crystal & symmetry & method & remark & result \\
\hline
Pd3B/Ge(111) interface & - & ML-r²SCAN with HSE06 band edges & this method failed a lab check & n-SBH 0.66 eV \\
Y2ZrCo2 & Immm, orthorhombic & ML-r²SCAN & - & plasma energy ħω_p 2.69 eV \\
Sr6Ta2As3P3O2 & P-1, triclinic & ML-r²SCAN & - & valence-band hole effective mass 1.35 m0 \\
In0.8125Ga0.1875As0.375P0.625/Al0.3125Ga0.6875As0.125Sb0.875 on GaAs(001) & - & ML-HSE06 with spin–orbit coupling & this method failed a lab check & valence band lineup (first layer measured from the second layer) -0.97 eV \\